However they are worded, all statements below give machine-learned estimates of the named method's results, not calculations or measurements. Some random noise has been added.

[ML-r2SCAN] The interfacial segregation energy (energy at the preferred interface site, taking the semiconductor interior as zero) for an interstitial W atom at the interface that Ge(001) forms with Eu (bcc) (remark: an idealized interface) is about -3.9 eV.
The predicted interfacial segregation energy for a single N atom replacing Si at the boundary between SiGe(001) and a film of LaIr2 (remark: an idealized interface), using ML-r2SCAN, is -2.8 eV.
The ML-r2SCAN result for the segregation energy per dopant atom of a substitutional Te atom at the interface that Si(110) forms with ZrGa (remark: an idealized interface) is -1.8 eV.
Question: For an extra vanadium atom between lattice sites where Cd meets Si(110) (remark: an idealized interface), what is the energy of segregation (dopant at the optimal interface site minus dopant in the semiconductor) in ML-r2SCAN? Answer: about -1.34 eV.
In ML-r2SCAN, the interface segregation energy (referenced to the dopant inside the semiconductor, negative if the best interface site attracts it) associated with one Ta atom in an interstitial position at the interface of Y3Ge5 on Si(111) (remark: an idealized interface) is -0.4 eV.
In the case of an extra Li atom between lattice sites sitting between the PdGe film and the Ge(001) surface (remark: an idealized interface), the interfacial segregation energy (energy at the preferred interface site, taking the semiconductor interior as zero) from ML-r2SCAN is -0.70 eV.
Density functional theory with ML-r2SCAN puts the segregation energy (final minus initial energy as the dopant leaves the semiconductor interior for the best interface site) for the Te-on-Ge substitution at the Ti3Ir (relaxed from COD 1537950)/Ge(111) interface (remark: an idealized interface) at about -2.24 eV.
Applied to an interstitial Pt atom at the Ge(001) face beneath a layer of amorphous TiZrO4 (remark: an idealized interface; a learned potential made the glass), ML-r2SCAN gives the interface segregation energy (lowest-energy interface site minus semiconductor bulk site) as -1.7 eV.
